Formula	Method	Remark	Result
β-Al1.25Ga0.75O3/β-Al1.5In0.5O3 on β-Al0.75In0.25GaO3(001)	an ML model of a dielectric-dependent hybrid + SOC	this method failed a lab check	ΔEc (β-Al1.5In0.5O3 relative to β-Al1.25Ga0.75O3) -0.28 eV
β-Al1.5In0.25Ga0.25O3/β-Al0.5In0.25Ga1.25O3 on β-Al0.75In0.5Ga0.75O3(010)	an ML model of a dielectric-dependent hybrid + SOC	this method failed a lab check	ΔEc (β-Al0.5In0.25Ga1.25O3 relative to β-Al1.5In0.25Ga0.25O3) -0.69 eV